Q: What does ML-DFT-r2SCAN give for MgTa2Ru3 intermetallic (space group P4/mmm)?
A: The plasma frequency is 2.66 eV.

Q: What does ML-DFT-r2SCAN give for the a-ZrO2/largely disordered Zr3Nb interface, with 2 O/nm² at the interface (remark: a learned potential made the glass; this method failed a lab check)?
A: The effective work function is 3.57 eV.